Surrogate-model predictions

Crystal & Method & Remark & Result \\
\hline
Pm-3m NbO(110) on R-3m KTbS2(10-14) & ML-estimated r2SCAN+rVV10 & this method failed a lab check: work of separation & work of interfacial separation 1.4 J m⁻² \\
gallium(100) covered by ThIr$_{5}$(11$\bar{2}$1) & ML-estimated r2SCAN+rVV10 & - & work of interfacial separation 3.7 J m⁻² \\
Ni$_{3}$Sn$_{4}$(100) covered by titanium ditelluride (0001) & ML-estimated r2SCAN+rVV10 & - & work of interfacial separation 1.2 J m⁻² \\
Ti-terminated 211 MAX-structured Ti$_{2}$AlN(0001)/nickel(001) interface & ML-estimated r2SCAN+rVV10 & this method has passed no lab check, and failed one on pairs that react & work of separation (WoS) 5.9 J m⁻² \\
SrCaSn(100) covered by ErMg(111) & ML-estimated r2SCAN+rVV10 & this method failed a lab check: work of separation & work of interfacial separation 1.4 J m⁻² \\
Pnma NiSi(111) on Fd-3m C(100) & ML-estimated r2SCAN+rVV10 & this method failed a lab check: work of separation & work of interfacial separation 6.1 J m⁻² \\
P4/mbm YB4(100) on P63/mmc Ru(10-10) & ML-estimated r2SCAN+rVV10 & - & work of interfacial separation 3.4 J m⁻² \\
dititanium nitride (210) covered by iron monoboride (001) & ML-estimated r2SCAN+rVV10 & - & work of interfacial separation 4.6 J m⁻² \\
magnesium antimonide (10$\bar{1}$1) covered by ditellurium pentoxide (001) & ML-estimated r2SCAN+rVV10 & - & work of interfacial separation 1 J m⁻² \\
P3121 IrGe4(0001) on Fm-3m Cu(100) & ML-estimated r2SCAN+rVV10 & - & work of interfacial separation 2.7 J m⁻² \\
yttrium dihydride (111) covered by titanium ditelluride (0001) & ML-estimated r2SCAN+rVV10 & - & work of interfacial separation 1.5 J m⁻² \\
lead tetrafluoride (001) covered by Co$_{2}$Al$_{9}$(001) & ML-estimated r2SCAN+rVV10 & this method failed a lab check: work of separation & work of interfacial separation 7.5 J m⁻² \\
Cmcm ZrSi(010) on P63/mmc Re(0001) & ML-estimated r2SCAN+rVV10 & - & work of interfacial separation 4.5 J m⁻² \\
Fm-3m NdTe(100) on Fm-3m RbBr(100) & ML-estimated r2SCAN+rVV10 & this method failed a lab check: work of separation & work of interfacial separation 0.2 J m⁻² \\
Fm-3m Ca(111) on Pm-3m YZn(100) & ML-estimated r2SCAN+rVV10 & - & work of interfacial separation 1.8 J m⁻² \\
nickel nitride (0001) covered by Ta$_{4}$AlC$_{3}$(0001) & ML-estimated r2SCAN+rVV10 & - & work of interfacial separation 5.3 J m⁻² \\
niobium-tin(100) covered by titanium monoboride (101) & ML-estimated r2SCAN+rVV10 & - & work of interfacial separation 4.2 J m⁻² \\
matlockite-structured bismuth oxychloride (001)/niobium(110) interface & ML-estimated r2SCAN+rVV10 & this method failed a lab check: a work of adhesion's change between two substrates & work of separation (WoS) 1.2 J m⁻² \\
ruthenium dioxide (110) covered by La$_{2}$BiO$_{2}$(103) & ML-estimated r2SCAN+rVV10 & - & work of interfacial separation 2 J m⁻² \\
lanthanum scandate (001) covered by LaRh(010) & ML-estimated r2SCAN+rVV10 & this method failed a lab check: work of separation & work of interfacial separation 1.1 J m⁻² \\
Fm-3m Ir2P(100) on P42/mnm TiO2(110) & ML-estimated r2SCAN+rVV10 & this method failed a lab check: work of separation & work of interfacial separation 1.4 J m⁻² \\
C-terminated antiperovskite-structured Ti$_{3}$AlC(111)/titanium nitride (001) interface & ML-estimated r2SCAN+rVV10 & this method has passed no lab check, and failed one on pairs that react & work of separation (WoS) 2.4 J m⁻² \\
holmium monosulfide (100) covered by Zr$_{5}$Te$_{4}$(110) & ML-estimated r2SCAN+rVV10 & - & work of interfacial separation 1 J m⁻² \\
rock salt-structured calcium oxide (110)/silver(001) interface & ML-estimated r2SCAN+rVV10 & this method failed a lab check: a work of adhesion's change between two substrates & work of separation (WoS) 1.2 J m⁻² \\